Please note that all values here are machine-learned estimates of the indicated method's results, not actual calculations or measurements. Some random noise has been added.

With the surrogate HSE06 functional, the pairwise binding energy for a defect pair in Ge with substitutional Se next to Pt on a host lattice site (remark: all defects neutral) works out to 1.6 eV.
The table lists the surrogate HSE06 interstitial binding energy (relative to the existing neutral cluster and a distant neutral interstitial, positive if bound) for the Pt_i defect attached to a vacant site bordered by one Ge in substitutional positions in Si (Fd-3m) as 5.0 eV.
As for La substituting for Si with interstitial Ta as its nearest neighbour in silicon (remark: all defects neutral), the defect-pair binding energy with surrogate HSE06 comes out at about 2.76 eV.
If surrogate HSE06 is used for substitutional Li in the first coordination shell of a single Mn atom replacing Ge in germanium (remark: all defects neutral), the resulting defect-defect binding energy is about 0.8 eV.
With surrogate HSE06, the binding energy (drop in energy from two distant neutral defects to one neutral pair) for the first-neighbour pair formed by a single O interstitial and Ag at a site normally held by Si in SiGe is 0.4 eV.
